| crystal | theory | barrier height for holes going from ZnWO4 to CdZnTe2 [eV] |
|---|---|---|
| P2/c ZnWO4(010) on P-4m2 CdZnTe2(112) [zincblende (110)] | ML-r2SCAN+rVV10 with HSE06 band edges | -2.72 |